Crystal & Symmetry & Method & Result \\
\hline
monoclinic Bi2Ge3S6 & Cm & ML-r²SCAN + spin-orbit coupling & bandgap (r2SCAN, SOC included) 0.28 eV \\
Cu2SrF6 & Pnnm & ML-r2SCAN & ratio of bulk modulus to shear modulus 2.46 \\